Machine-learned estimates follow: all values approximate what the named method would give, and none is a calculation or measurement. Some random noise has been added.

When the nearest-neighbour pair of one Ru atom in an interstitial position and an extra Li atom between lattice sites in Si (Fd-3m) is treated with ML-HSE06, the binding energy (cost of moving the two defects far apart, all species neutral) is 0.90 eV.
For a system consisting of Si (Fd-3m) containing Na occupying one Si site and substitutional Sn as nearest neighbours (remark: all defects neutral), the ML-HSE06 pairwise binding energy is 0.8 eV.
If you need the pairwise binding energy for a pair of adjacent defects in SiGe, ordered as zinc blende (the real alloy is random) comprising Re at a site normally held by Si and As occupying one Si site (remark: all defects neutral), ML-HSE06 gives 1.7 eV.
With the ML-HSE06 functional, the neutral binding energy (referenced to the two isolated neutral defects, positive if pairing is favoured) for Ca occupying one Si site in the first coordination shell of Se substituting for Ge in SiGe, ordered as zinc blende (the real alloy is random) works out to about 3.0 eV.
For the 1NN complex of the Hf_Ge substitutional defect with the Ta_i defect in SiGe, ordered as zinc blende (the real alloy is random), the defect-pair binding energy (all species neutral, positive for attraction) expected from ML-HSE06 is about 1.66 eV.
Note on the vacancy-dopant cluster Sb3BiV in Si (remark: all defects neutral): total vacancy-dopant binding energy with ML-HSE06 is 6.6 eV.
For a system consisting of a complex of one vacancy and three P on adjoining lattice sites in Si after capturing an extra Ni atom between lattice sites, the ML-HSE06 attachment energy (one extra neutral interstitial joining a neutral cluster, positive if bound) is 3.4 eV.
With exchange and correlation described by ML-HSE06, the binding energy (separated minus paired, all defects neutral) for a single N atom replacing Ge paired with vanadium at an interstitial site at nearest-neighbour distance in SiGe, ordered as zinc blende (the real alloy is random) is 2.66 eV.
We consider a complex of one vacancy and two Sn and two C on adjoining lattice sites in silicon, for which the ML-HSE06 total association energy (energy released when the vacancy and all dopants come together, all species neutral) is about 2.2 eV.
For the pairing energy (isolated neutral defects minus neutral pair, positive if bound) for Bi on a host lattice site and one Cl atom in an interstitial position in adjacent positions in the germanium lattice, the ML-HSE06 value is 0.3 eV.
We consider a pair of adjacent defects in Si (Fd-3m) comprising the Ag_i defect and Cl at an interstitial site, for which the ML-HSE06 neutral-pair binding energy is 0.9 eV.
The ML-HSE06 number for the cumulative binding energy of the dopant-decorated vacancy Sb3SV in Ge (remark: all defects neutral) is 6.5 eV.
What does ML-HSE06 give for the defect-pair binding energy of a pair of adjacent defects in Ge comprising an interstitial Pt atom and a substitutional Pt atom (remark: all defects neutral)? 1.4 eV.
In the ML-HSE06 description of the B_i defect and Mn at a site normally held by Si side by side in SiGe, the neutral complex binding energy is 4.0 eV.
